ML-HSE06 predicts that a-S-Ge-Ga (18 at.% Ge and 14 at.% Ga, balance S) (remark: a learned potential made the glass) has an estimated energy gap excluding band tails of 2.8 eV.